ML estimates for materials that may not exist.

triclinic C18H30Br2N6O8 in P-1, triclinic / ML-r²SCAN + SOC / linear spin-splitting coefficient of the conduction band 0.0000 eV Å
Sr(0001) deposited on Mg3BN3(10-10) / ML-r²SCAN+rVV10 / interface dipole potential 0.51 eV
ScCr2Sb in Pmma / ML-r²SCAN / mean atomic volume 19.2 Å³ per atom
orthorhombic AcCuIn4 in Cmcm, orthorhombic / ML-r²SCAN / N(EF) 0.357 per eV per atom